Machine-learning estimates for possibly hypothetical materials (not simulated directly).

Task: estimate the ML model of the study of adsorption in HSE06 (starting from r2SCAN's structures) result for the (001) surface of BiFe3O6 (C2/c, monoclinic).
Answer: hydrogen adsorption energy calculated with the HSE06 hybrid functional -0.69 eV

Q: What does ML-r2SCAN with HSE06's shift give for amorphous In8Ge7As60Se25 (at.%) (remark: a learned potential made the glass; this method failed a lab check)?
A: The predicted Tauc-plot optical bandgap is 0.92 eV.

Task: estimate the ML-r2SCAN+rVV10 result for Y2LuN9O27 (P2_1/c, monoclinic).
Answer: effective mass of a hole (m*h) 26.2 mₑ

Task: estimate the ML-r2SCAN+rVV10 result for the (111) surface of Ti4CoZn (P4/mmm, tetragonal).
Answer: workfunction 3.87 eV

Task: estimate the ML-r²SCAN result for amorphous Cr84Si16 (remark: a learned potential made the glass; the modulus is about 15% above a fully relaxed glass's).
Answer: E 144 GPa

Q: What does ML-r²SCAN give for Mg2Zr5N4 (P-3m1, trigonal)?
A: The ΔEf is -1.38 eV atom⁻¹.

Task: estimate the ML-r²SCAN result for Cr2ZnGe (P2_1/m, monoclinic).
Answer: B0 89 GPa

Task: estimate the ML-r²SCAN result for amorphous Al46Si33Sr21 oxide (remark: a learned potential made the glass).
Answer: per-atom formation energy -3.14 eV atom⁻¹

Task: estimate the ML-r2SCAN on a learned potential's paths result for Zn vacancy hopping in ZnV2Al3 (P4/mmm, tetragonal) (path: the easiest).
Answer: activation barrier for hopping 0.73 eV

Task: estimate the ML-HSE06+D3 result for MgPdBi (F-43m, cubic).
Answer: predicted VBM–CBM gap 0.00 eV

Task: estimate the ML-r²SCAN result for Ag3In8Ga (P422, tetragonal).
Answer: predicted VBM–CBM gap 0.00 eV

Task: estimate the ML model of a learned potential result for amorphous Si85Al15 oxide.
Answer: mass density ρm 2.23 g/cm3

Task: estimate the ML-r²SCAN result for amorphous Fe83Co10Sc7 (remark: a learned potential made the glass).
Answer: energy of formation ΔEf 0.07 eV atom⁻¹

Task: estimate the ML-r²SCAN result for the (010) surface of Cs2ZnGeO4 (Pmn2_1, orthorhombic) (from the bulk band edges).
Answer: valence band maximum below the vacuum level 3.60 eV

Task: estimate the ML-r2SCAN+D3 result for amorphous Ge21As17Te9Se53 (at.%) (remark: a learned potential made the glass).
Answer: per-atom formation energy -0.09 eV atom⁻¹

Task: estimate the ML-r²SCAN result for La2ZrCu2 (P4/mbm, tetragonal).
Answer: shear modulus G 16.3 GPa

Task: estimate the ML-r2SCAN+rVV10 result for the (010) surface of W3Te4 (C2/m, monoclinic).
Answer: workfunction 4.65 eV

Task: estimate the ML-r2SCAN+rVV10 with HSE06 band edges result for P63/mmc WB2(0001) on P3121 AlPO4(0001) (remark: this method failed a lab check).
Answer: n-type Schottky barrier height 2.80 eV

Task: estimate the ML-r2SCAN+rVV10 result for Os (10-10)/BiOBr monolayer.
Answer: unrelaxed work of adhesion 0.64 J/m^2

Q: What does ML-r2SCAN with HSE06 band edges give for a MgPd/H-terminated diamond (111) Schottky contact (remark: this method failed a lab check)?
A: The n-type Schottky barrier height is 4.47 eV.

Q: What does ML-r²SCAN give for Mg8IrGa2 (Immm, orthorhombic)?
A: The plasma frequency ωp is 4.67 eV.

Q: What does ML-r²SCAN give for MgTiN2 (Pnma, orthorhombic)?
A: The ΔEf is -1.50 eV atom⁻¹.

Task: estimate the ML model of the study of adsorption in HSE06+D4 (starting from r2SCAN+rVV10's structures) result for the (0001) surface of RbErTe2 (R-3m, rhombohedral).
Answer: E_ads of CO (HSE06+D4) -0.33 eV

Task: estimate the ML-HSE result for Ca7CdZr12O32 (Cm).
Answer: predicted VBM–CBM gap 5.32 eV